Estimates, from a fitted model

Columns: ML-estimated thermal conductivity [W/(m K)]; ML-estimated formation enthalpy [eV atom⁻¹]
HfSnCr [F-43m], 4.6 -0.30
Pd5P4, 13 -0.51
GdOI, 2.7 -3.0
LaTe3Ge, 0.66 -1.0
CaGeN2, 13 -0.8
Na3PS3, 1.4 -1.1
Ga0.46La0.54Sb, 6.6 -0.8
SiSeS, 4.6 -0.72